Values estimated by a neural network for known or invented materials (not first-principles results)

[ML-r2SCAN+rVV10] (202̄1)-oriented Co₂Sc₆O surface (space group P3̄m1, No. 164): work function Φ = 3.3 eV
[ML-r2SCAN meta-GGA] Zr₂Rb₅F₁₃ (space group C2/m, No. 12), at 300 K: monoisotopic lattice thermal conductivity = 0.7 W/mK
[ML-r2SCAN meta-GGA] (100)-oriented Ce₃P surface (space group I4̄, No. 82): work function Φ = 2.8 eV
[ML-r2SCAN meta-GGA] GaAu₂Sr₂ (space group Immm, No. 71): intrinsic resistivity at 300 K = 38 μΩ-cm
[ML-r2SCAN+rVV10] Dy₆H₈Se₅ (space group R3̄m, No. 166): rigidity modulus = 60 GPa
[ML-HSE06 hybrid DFT] amorphous silicon tantalum aluminum oxide (Ta/(Si+Ta+Al) = 0.27, Al/(Si+Ta+Al) = 0.14) (remark: a learned potential made the glass): predicted E_g including tail states = 5.0 eV
[an ML model of a dielectric-dependent hybrid + spin-orbit coupling] β-Al₁.₅In₀.₂₅Ga₀.₂₅O₃/β-Al₀.₂₅In₀.₂₅Ga₁.₅O₃ grown on β-Ga₂O₃(2̄01) (remark: this method failed a lab check): hole barrier from β-Al₁.₅In₀.₂₅Ga₀.₂₅O₃ into β-Al₀.₂₅In₀.₂₅Ga₁.₅O₃ = -0.3 eV
[ML-r2SCAN+U] La3CoPO8 (space group C2/m): rigidity modulus = 46 GPa
[ML-r2SCAN with HSE06's shift] a-La-Y-Al-O (cation ratio La:Y:Al = 48:42:10) (remark: a learned potential made the glass; this method failed a lab check): predicted Tauc gap = 5.2 eV
[ML-r2SCAN+rVV10] Nb(110) deposited on Ti₈Se₃(001) (remark: this method failed a lab check): interface separation energy = 3.4 J/m^2
[ML-r2SCAN+U] LaCrAlO₆ (space group P4₂nm, No. 102), at 300 K: monoisotopic lattice thermal conductivity = 3.1 W/mK
[ML-r2SCAN meta-GGA] Mg₂Y₂O₅ (space group R3̄m, No. 166) (remark: without LO-TO splitting): highest-frequency Γ mode without LO–TO splitting = 656 1/cm
[ML-r2SCAN+rVV10 with HSE06 band edges] TaRu(110) deposited on cubic ZnS(110) (remark: this method failed a lab check): Schottky barrier to the conduction band = 0.9 eV
[ML-r2SCAN meta-GGA] amorphous Al61Si33La6 oxide (remark: a learned potential made the glass): per-atom formation energy = -3.1 eV/atom
[ML-r2SCAN+rVV10] a-S-Ge-Se (25 at.% Ge and 23 at.% Se, balance S) (remark: a learned potential made the glass): E = 13 GPa
[ML-r2SCAN meta-GGA] Ga₂CuBiSb₂Te₈Pb₂ (space group R3̄m, No. 166): rigidity modulus = 17 GPa
[ML-r2SCAN+rVV10] a-Se-S-As (25 at.% S and 21 at.% As, balance Se) (remark: a learned potential made the glass): E = 12 GPa
[ML-r2SCAN meta-GGA] CuBiLu₂S₅ (space group Pnma, No. 62): high-frequency dielectric constant = 8
[ML-r2SCAN+rVV10] CeAgRbS₃ (space group Cmcm, No. 63): CBM effective mass = 33 mₑ
[ML-r2SCAN meta-GGA] MgTiO3 (space group Cmcm): ε_elec from r2SCAN = 5.2
[ML-r2SCAN meta-GGA] Ba7Zr6Ga4Au (space group P-3m1): incompressibility = 27 GPa
[ML-HSE06 + spin-orbit coupling] GaN/In₀.₃₁₂₅Al₀.₂₅Ga₀.₄₃₇₅N grown on Al₀.₁₈₇₅Ga₀.₈₁₂₅N(0001) (remark: this method failed a lab check): electron barrier from GaN into In₀.₃₁₂₅Al₀.₂₅Ga₀.₄₃₇₅N = -0.6 eV
[ML-r2SCAN+D3] a-Te-Ge-As (36 at.% Ge and 18 at.% As, balance Te) (remark: a learned potential made the glass): per-atom formation energy = 0.1 eV/atom
[ML-r2SCAN+rVV10 with HSE06 band edges] KI(110)/SrY₂O₄(001) interface: hole barrier from KI into SrY₂O₄ = 0.2 eV